Surrogate-model predictions

surrogate HSE06 gives Sc substituting for Al paired with a Fe atom at an interstitial site in w-AlN (remark: shallow levels aren't counted) a distance of the +3/+2 level below the conduction band of 5.37 eV.
surrogate HSE06 predicts that the first-neighbour pair formed by Si substituting for O and substitutional Al on the Si site in α-quartz SiO2 in P3221 (remark: shallow levels aren't counted) has a E_C − ε(0/-1) of 3.35 eV.
estimated HSE06 predicts that a magnesium atom occupying a tungsten site paired with zirconium replacing a tungsten atom in bulk 2H-WS2 (remark: shallow levels aren't counted) has a 0/-1 level below the conduction band minimum of 1.42 eV.
surrogate HSE06 gives As on O's site next to C on Zn's site in wurtzite ZnO (remark: shallow levels aren't counted) a +4/+3 level below the conduction band minimum of 2.4 eV.
ML-estimated HSE06 predicts that Ti on Y's site next to interstitial Y in cubic Y2O3 (remark: shallow levels aren't counted) has a transition level below conduction band (+4/+3) of 2.9 eV.
estimated HSE06 gives the Hf_Ga-Li_Ga complex in wurtzite GaN (remark: shallow levels aren't counted) a E_C − ε(0/-1) of 2.47 eV.
ML-HSE06 predicts that substitutional Zn on the In site paired with substitutional S on the O site at nearest-neighbour distance in bixbyite In2O3 (remark: shallow levels aren't counted) has a transition level below conduction band (+1/-1) of 0.53 eV.
ML-predicted HSE06 gives substitutional Mn on the Zr site and the Y-on-Zr substitution on neighbouring sites in monoclinic ZrO2 (remark: shallow levels aren't counted) a E_C − ε(+2/+1) of 4.95 eV.